Estimates, from a fitted model

Columns: ML-estimated direct bandgap [eV]; ML-estimated T_m [kelvin]; ML-estimated fundamental gap [eV]; ML-estimated energy of formation [eV atom⁻¹]; ML-estimated Debye temperature [kelvins]
Ba3Gd4Se3S6 | 2.70 1926 2.7 -2.38 237
CaO3 | 4.93 1129 4.0 -1.69 488
LaSe0.11S1.89 | 2.28 1767 2.4 -2.12 299
AlTe2C2 | 1.96 873 1.8 0.22 180
Na3Zr2P5O18 | 6.19 1464 5.8 -2.83 467
Na2NiC2 | 1.50 1150 1.5 0.05 342
TaSnRh | 2.16 1896 1.4 -0.51 310
SrHf3ZrN6 | 2.09 2547 1.9 -1.79 479
Pb0.85Ge0.15Se | 0.61 1163 0.26 -0.46 168
PSbSe | 1.19 759 1.2 -0.14 211
Pnma BaLiHoSe3 | 2.68 1619 2.6 -2.06 231
Cs3N | 1.08 571 1.0 -0.11 86.5
Rb2Pd0.99Li0.01C2 | 2.72 1076 2.8 -0.02 193
Ru(SiP)3 | 1.84 1579 1.8 -0.49 580
F-43m VSnIr | 1.67 1810 0.9 -0.41 301
Li0.92Na0.08N3 | 5.54 516 4.9 0.03 387
Fm-3m BiN | 1.01 1074 0.27 0.44 250
Ge0.08Sn0.92S | 1.30 975 1.2 -0.49 223
Ca0.2Cu0.8TiO3 | 2.19 1809 1.6 -2.54 637
CoBi6Te4Se6 | 0.20 925 0.26 -0.26 163
ScBiSI4 | 1.81 866 1.5 -0.95 129
K3GdBr6 | 4.92 949 4.7 -2.10 149
Cs2AgBiBr3.51I2.49 | 2.33 815 2.1 -1.15 127
Ag0.65Bi0.405Gd0.045I2 | 1.84 669 1.8 -0.44 107
Sc1.77Fe0.23O3 | 3.57 2248 3.4 -3.63 645
Sc3Tl5Hg3S10 | 2.10 1092 1.8 -0.96 176
Sr3La2As4S16 | 2.86 1137 2.5 -1.17 250
GaPI6 | 2.25 423 2.3 -0.34 106
Nb2GeO6 | 2.41 1547 2.2 -2.53 455
As2Ge2Sr | 0.64 1217 0.74 -0.54 285